## Al7Ge3 [C2/m], (11-2) surface
ML-r2SCAN meta-GGA results
work function Φ: 4.2 eV

## RbKCeF₆ [P3̄1c]
ML-r2SCAN meta-GGA results
effective mass of electrons: 48 m0

## TiCu₃Al₂ [P3̄]
ML-r2SCAN meta-GGA results
unscreened plasma frequency: 3.1 eV

## BaYZn₃CoO₇ (110) surface [Cmc2₁]
an ML model of the study of adsorption in HSE06 (starting from r2SCAN+rVV10's structures) results
energy of oxygen adsorption with the Heyd–Scuseria–Ernzerhof (HSE06) functional: 2.6 eV

## Zn₂HfO₄ [C2/m]
ML-r2SCAN meta-GGA results
direction-averaged coefficient of linear thermal expansion (CLTE) at 300 K: 5 10⁻⁶/K

## Hf₆Pd₇Al₁₆ [Fm3̄m], (Al_Pd + Pd_Al) defect complex, charge: 0
ML-r2SCAN meta-GGA results
total energy change on exchanging the positions of two nearby atoms: 1.1 eV

## Na₄Cu₂O₃ [Cmcm], T/K = 300
ML-r2SCAN+U results
κ_lat without phonon-isotope scattering: 2.7 W/(m K)

## SrSiF₆ (strontium hexafluorosilicate) [R3̄m]
ML-r2SCAN+U results
m_h*: 3 m0

## amorphous B₂O₃-Na₂O (39 mol% Na₂O, balance B₂O₃)
ML-r2SCAN+rVV10 results
remark: a learned potential made the glass
mass density: 2.2 g/cm3

## Ba₃ZrSn₂O₉ [Pmm2], V_Sn
ML-HSE06 hybrid DFT results
remark: further charges may be stable
E(+/0) - E_VBM: 1.2 eV

## CuCrTiO₄ [P6₃]
ML-r2SCAN+U results
predicted bandgap energy: 1.3 eV

## LiY₂Tl₂InF₁₂ [I4/mmm]
ML-r2SCAN, quasi-harmonic to first order results
direction-averaged linear expansion coefficient α_L(300 K) computed with the r2SCAN functional: 21 10⁻⁶/K

## Fe8Sn3PSe4 [R-3m]
ML-r2SCAN meta-GGA results
modulus of rigidity: 31 GPa

## MoSi₂(110) [I4/mmm]/RuGa₂(111) [Fddd]
ML-r2SCAN+rVV10 results
remark: this method failed a lab check
work of separation: 3.0 J m⁻²

## Cr(110) on top of Pb-terminated PbTiO₃(100) (tetragonal perovskite structure)
ML-r2SCAN+rVV10 results
remark: this method failed a lab check
work of separation: 1.3 J m⁻²

## Ni3PdAl4 [R3]
ML-r2SCAN meta-GGA results
E_form: -0.7 eV/atom